# Predictions of a model fitted to DFT for known or invented materials (not calculations)

ML-r²SCAN gives the (103) surface of thallium tantalum oxide (Tl3Ta3O10) (I41/amd, tetragonal) an ionization potential of 5.9 eV.

ML-r²SCAN gives the Sc-Zn-Cu-Ni compound ScZnCu2Ni8 (P422, tetragonal) a plasma frequency of 3.7 eV.

ML-r2SCAN with HSE06 band edges predicts that AuPb2 on an AlP(001) substrate (remark: this method failed a lab check) has an electron barrier of 0.9 eV.

ML-DD-RSH-CAM predicts that N(O) in CuOSbSe2Sr (P21/m, monoclinic) (remark: further charges may be stable) has a transition level above valence band (0/-1) of 0.2 eV.